{"formula": "amorphous As₆₀Te₄₀", "xc": "ML-r²SCAN", "remark": "a learned potential made the glass", "ε_s": 23.2}
{"formula": "amorphous 65.8SiO₂·26.2B₂O₃·8.1Li₂O", "xc": "ML-r²SCAN", "remark": "a learned potential made the glass", "ε_s": 4.21}
{"formula": "amorphous Ti61Zr33Zn6 oxide", "xc": "ML-r²SCAN", "remark": "a learned potential made the glass", "ε_s": 27.6}
{"formula": "amorphous Al₂₉Te₂₆S₄₅", "xc": "ML-r²SCAN", "remark": "a learned potential made the glass", "ε_s": 13.2}
{"formula": "amorphous Sn₂₂Ge₆₉S₉", "xc": "ML-r²SCAN", "remark": "a learned potential made the glass", "ε_s": 28.5}
{"formula": "amorphous 94.2SnO₂·5.8La₂O₃", "xc": "ML-r²SCAN", "remark": "a learned potential made the glass", "ε_s": 15.4}
{"formula": "amorphous Si₆P₁₃Se₅₉S₂₂", "xc": "ML-r²SCAN", "remark": "a learned potential made the glass", "ε_s": 7.39}
{"formula": "amorphous 53.9B₂O₃·35.9SnO₂·7.8WO₃·2.3In₂O₃", "xc": "ML-r²SCAN", "remark": "a learned potential made the glass", "ε_s": 6.43}